Estimates, from a fitted model

# ML-estimated Debye θ [K]; ML-estimated Young modulus [GPa]; ML-estimated formation enthalpy [eV/atom]; ML-estimated highest optical mode frequency [cm-1]
Ce₃Ir₆Sb₅ = 242 160 -0.8 236
Sm₂W₂O₉ = 365 143 -3.0 897
Sb₁.₉Cr₀.₁Rh₃.₅S₂ [C2/m] = 259 128 -0.53 380
RbNaAs3Pd = 186 33.6 -0.49 303
Cu₅HgP = 236 99 -0.03 323
Zr₀.₁₈Nb₀.₈₂ = 243 79 -0.04 218
Re2As5 [P-1] = 394 254 -0.19 311
Sm3Si6Pt4 = 331 181 -1.0 408
Ge₃Pd₇ = 264 124 -0.52 251
Zr₈Nb₆Pb₃N₉ = 355 228 -1.3 572
La₂TaSi₄Ru₂ = 365 189 -0.8 423
TaTe0.42Se1.58 = 177 65 -0.8 272
CdAg₂SnSe₄ = 167 36.2 -0.38 233
K₄Zn₁₀Fe₃As₁₁ = 240 59 -0.39 268
InAs3.2Sb0.8 = 217 57 -0.10 237
Fe₅Pt₃ = 276 160 -0.18 255
Ge₂CdTb₂ = 296 129 -0.79 224
Sb₇N₃ = 225 66 0.20 477
EuMn₂Zn₆P₆ = 333 106 -0.62 362
SrGe₄Sb₁₂ = 207 56 -0.15 204
SbPtI = 151 45.1 -0.38 199
CeCr₂Si₂Ag = 349 152 -0.41 389
BaMgS2 = 297 71 -2.1 342
ScTi₂ = 364 95 -0.07 249
Ti₂AlC₀.₅₅N₀.₄₅ = 731 287 -1.0 656
V2GaC = 592 279 -0.49 677
YbCa = 152 24.4 -0.08 122
PrIrSb = 230 116 -0.9 189
DyCuPd2 = 292 143 -0.71 198
VCsSe₂ [P6̄m2] = 164 37.3 -1.1 308
CaBa₃O = 145 24.4 -1.2 163
TaGePt = 253 156 -0.51 245